Predictions of a model fitted to DFT for possibly hypothetical materials (not simulated directly):

PdSb/CdSe(0001) metal-semiconductor junction; ML-DFT (r2SCAN); specific interface energy γi 0.65 J/m²
gadolinium oxytelluride (space group I4/mmm); ML-hybrid DFT (HSE06); εs 23.8
P-4m2 InGaSb2(001) [zincblende (100)]/P63/mmc MoS2(0001) heterojunction; ML-r²SCAN+rVV10 with HSE06 band edges; valence band offset (film relative to the substrate) 1.22 eV
Al4ZrO8 (20-1) (space group C2/m); ML-DFT (r2SCAN); IP 8.34 eV
Ga4PbO7 (space group P21), at 300 K; ML-DFT (r2SCAN); lattice thermal conductivity κl in the absence of isotopic disorder 1.58 W/m-K
Cmce Ga(111) on C2/c Lu2SiO5(10-1); ML-r²SCAN+rVV10 with HSE06 band edges (remark: this method failed a lab check); n-type Schottky barrier height 2.08 eV
β-(AlxGa1−x)2O3 (x = 0.375)/β-AlInxGa1−xO3 (x = 0.5) heterojunction, strained to β-In0.25Ga1.75O3 (−201); an ML model of a dielectric-dependent hybrid + spin-orbit coupling (remark: this method failed a lab check); valence band offset (first layer relative to the second layer) -0.21 eV
a-HfSiO4–Hf3Y interface; ML-DFT (r2SCAN) (remark: a learned potential made the glass; this method failed a lab check); Φm,eff 3.74 eV
Ba3Al4O9 (1-11) (space group P-1); an ML model of the study of adsorption in HSE06+D4 (starting from r²SCAN's structures); adsorption energy of nitrogen from HSE06 with the D4 dispersion correction 1.69 eV
Li6Co2O7 (space group P-1); ML-DFT (r2SCAN); mean κ_lat at room temperature with no phonon–isotope scattering (r2SCAN phonon BTE) 8.1 W/m-K
thallium trichlorostannate (space group R-3); ML-r²SCAN+rVV10; mean κ_lat at room temperature with no phonon–isotope scattering (r2SCAN phonon BTE) 0.40 W/m-K
I-42d AgGaTe2(101)/I-42d AgAlSe2(110) heterojunction; ML-r²SCAN+rVV10 with HSE06 band edges; valence band offset (film relative to the substrate) 0.86 eV